Learned estimates of DFT results for known or invented materials

[ML-HSE06 hybrid DFT] Ta₃Fe₇O₁₈ (#149): electronic permittivity = 5.1
[ML-r2SCAN meta-GGA] Rh₄GaLu₃O₁₂ (#36): electronic permittivity by r2SCAN = 6.9
[ML-r2SCAN meta-GGA] Sm₂Pr₃H₁₅O₁₅ (#176): electronic permittivity = 3.1
[ML-HSE06 hybrid DFT] SnTiP₂O₈ (#2): electronic permittivity = 3.6